## a-Ge₂₆Nb₅₂Se₂₂
ML-r2SCAN results
remark: a learned potential made the glass
total dielectric constant (electronic + ionic): 18.2